Rough figures, taken from calculations and perturbed at random.

Using approximate DFT (r2SCAN), we find that the lowest energy found relative to the nearest pair (charge +2, 4.56 Å apart) for an indium dopant on a zinc site adjacent to an indium dopant on a zinc site (In_{Zn}–In_{Zn}) in wurtzite zinc(II) oxide is about -0.1 eV.
Note on a silicon–oxygen divacancy (Vac_{Si}–Vac_{O}) in orthorhombic Si2N2O (disilicon dinitride oxide) (Cmc2_1) (remark: v_O–v_Si(-3) may not be converged; v_O–v_Si(-4) may not be converged): transition level above valence band (-3/-4) with approximate PBE0 is about 6.2 eV.
For a boron–arsenic divacancy (Vac_{B}–Vac_{As}) in cubic boron monoarsenide (remark: v_As–v_B can rearrange into a lower defect), approximate DFT (r2SCAN) gives the transition level above valence band (+1/0) as 0.3 eV.
Method: approximate hybrid DFT (HSE06); property: energy relative to the main interface site (in place of Ge, in the interior of Si0.5Ge0.5); structure: C in place of Ge or Si at the interface of Si0.5Ge0.5 on Si(110) (1.19×10¹⁴ per cm²) (remark: the alloy is an ordered stand-in); value: 0.2 eV.
Note that the approximate hybrid DFT (HSE06) segregation energy (from the interior of In0.5Al0.5As) for substitutional Te on the As site at the In0.5Al0.5As/In0.5Ga0.5As(001) interface (1.44×10¹⁴ per cm²) is -0.27 eV.
For the valence offset (film less substrate) of Y3Al5O12(110) [Ia-3d]/KZnF3(110) [Pm-3m], approximate r2SCAN+rVV10 with HSE06 band edges yields about 0.9 eV.
System: Pb in place of Ge or Si at the interface of Si0.5Ge0.5 on Si(110) (1.19×10¹⁴ per cm²) (remark: the alloy is an ordered stand-in); functional: approximate DFT (r2SCAN); energy relative to the main interface site (in place of Si, in the fifth atomic layer of Si): 0.09 eV.
System: a calcium dopant on a zirconium site adjacent to a carbon dopant on an oxygen site (Ca_{Zr}–C_{O}) in monoclinic zirconium oxide (remark: the host may rearrange around C_O–Ca_Zr(+1)); functional: approximate hybrid DFT (HSE06); metastable transition level above valence band (+1/0): 3.6 eV.
According to approximate r2SCAN+rVV10 with HSE06 band edges, the electron barrier for TiAl(101)/polar orthorhombic hafnia-type ZrO2(100) equals about 1.47 eV.
In the approximate r2SCAN+rVV10 with HSE06 band edges description of CaBr2(100) [Pnnm]/Cs2O(0001) [R-3m], the valence offset (film less substrate) is -4.56 eV.
When cobalt at an interstitial site adjacent to tin on a lattice site (Co_{i}–Sn_{Si}) in diamond cubic elemental silicon (Fd-3m) is treated with approximate hybrid DFT (HSE06), the binding energy (positive if they attract) (Fermi level at the conduction band's bottom) is 0.5 eV.
In the approximate hybrid DFT (HSE06) description of gallium on a lattice site adjacent to boron on a lattice site (Ga_{Si}–B_{Si}) in diamond cubic elemental silicon, the transition level below conduction band (0/-1) is 0.98 eV.
Approximate r2SCAN+rVV10 with HSE06 band edges predicts the electron barrier for 1L-MoTe2 contacted by Bi(0001) (remark: this method failed a lab check: a barrier's change between two contacts, against spectra) to be about 0.39 eV.
We consider B on Al's site next to interstitial H in wurtzite AlN (P63mc), for which the approximate PBE0 transition level above valence band (+1/-1) is 4.15 eV.
The segregation energy from the bulk obtained with approximate r2SCAN (VASP, relaxed) for substitutional Ga on Si site 1 (3 Ge and 1 Si neighbors) in layer 3 of the a-Ti0.50(Si,Ge)0.50/Si0.5Ge0.5 interface (sample 17) is -0.19 eV.
The value we adopt for the approximate hybrid DFT (HSE06) binding energy (positive if they attract) (Hf_La(+1) + v_O(+1) → Hf_La–v_O(+2)) of Hf on La's site next to a vacancy of O in hexagonal La2O3 (P-3m1) is 0.10 eV.
